- cubic Ti7VN8 (space group P-43m, #215): ML-DFT (r2SCAN) bulk modulus B0 286 GPa
- KxNa1−xNbO3 (x = 0.5)/CaZrO3 heterostructure, pseudomorphic on PbZr0.25Ti0.75O3(001): an ML model of a dielectric-dependent hybrid+SOC (remark: this method failed a lab check) valence band lineup (K0.5Na0.5NbO3 measured from CaZrO3) 0.48 eV
- rhombohedral Na6Be3(BO3)4 (space group R3c, #161): ML-DFT (r2SCAN) static dielectric constant 6.26
- tetragonal Hf2Cu (space group I4/mmm, #139): ML-PBEsol+SOC room-temperature resistivity 30.4 uOhm cm
- LaCl3 (space group P63/m), (10-10) surface: ML-r2SCAN+rVV10 ionization energy 8.13 eV
- (001) orthorhombic ScPt2 surface (space group Cmcm, #63): ML-r2SCAN+rVV10 work function 4.53 eV
- rhombohedral InAl4Sb5 (space group R3m, #160), temperature: 300: ML-DFT (r2SCAN) κL (avg., isotopically pure, 300 K, r2SCAN-BTE) 19.9 W/m·K
- (10-11) hexagonal Zr6ON5 surface (space group P6_3/mcm, #193): ML-DFT (r2SCAN) surface energy per unit area 2.05 J/m²
- SrCa2GeS4 (space group P21/c), La on Ca's site, in the growth that favours it most: ML-r2SCAN with HSE06 band edges (remark: further charges may be stable) defect formation energy with EF halfway between the VBM and CBM 0.32 eV
- (001) tetragonal CoNi2ZnN surface (space group P4/mmm, #123): an ML model of the study of adsorption in HSE06 (starting from r2SCAN's structures) HSE06-calculated hydrogen adsorption energy ΔE_H -0.43 eV
- Ir(111) deposited on MoSi2(110) (molybdenum disilicide structure): ML-r2SCAN+rVV10 (remark: this method failed a lab check) work of interfacial separation per unit area 5.07 J/m²
- tetragonal FeP2O4 (space group I4_1/amd, #141): ML-r2SCAN+U formation energy per atom -1.66 eV atom⁻¹